# Predictions of a model fitted to DFT for materials that may not exist (not first-principles results)

| Crystal | Space group | Case | Theory | Formation energy [eV] |
|---|---|---|---|---|
| Ag4Ge3Rb | P4/mmm, tetragonal | neutral point defect V_Ag, Ag-rich | ML-r2SCAN | 0.5 |
| CaSiZn | P63mc, hexagonal | neutral point defect V_Zn, Zn-rich | ML-r2SCAN | 1.4 |
| Ga2PdRu | P21/m, monoclinic | neutral point defect V_Ru, Ru-rich | ML-r2SCAN | 0.7 |
| La12O20Ti | I23, cubic | neutral point defect V_O, O-rich | ML-r2SCAN | 6.0 |